| compound | space group | method | birefringence at long wavelengths |
|---|---|---|---|
| K3Na3CaCl8 | R-3m | ML-r2SCAN+rVV10 shifted to the HSE06 gap | 0.004 |
| Tc2Se2F3 | C2/c, monoclinic | ML-r2SCAN shifted to the HSE06 gap | 0.7 |
| Rb2ZnF4 | I4/mmm | ML-r2SCAN+U shifted to the HSE06 gap | 0.0019 |
| CsGdW2O8 | P-3m1, trigonal | ML-r2SCAN shifted to the HSE06 gap | 0.03 |
| Fe4SiO4(TeO3)Cl2 | P2_1/m, monoclinic | ML-r2SCAN+U+rVV10 shifted to the HSE06 gap | 0.08 |
| BaMo(TeO4)2 | P-3, trigonal | ML-r2SCAN+U shifted to the HSE06 gap | 0.12 |
| MgCd4NiTe6O24 | R-3m, rhombohedral | ML-r2SCAN+U shifted to the HSE06 gap | 0.06 |
| CsAgPtCl6 | P312 | ML-r2SCAN+rVV10 shifted to the HSE06 gap | 0.05 |